# Values estimated by a neural network

With ML-r²SCAN, we obtain for Pd3Au2Zn4 intermetallic [No. 12] a luminous transmittance T_lum for a 10 nm thin film of 42 %. Calculations on Mn2Ga3Fe12Cu intermetallic [No. 5] with ML-r²SCAN yield a luminous transmittance T_lum for a 10 nm thin film of 24 %. Calculations on YNi4Zn [F-43m] with ML-r²SCAN yield a luminous transmittance T_lum for a 10 nm thin film of 29 %. With ML-r²SCAN, we obtain for Pt4PdCu intermetallic [No. 123] a luminous transmittance T_lum for a 10 nm thin film of 20 %.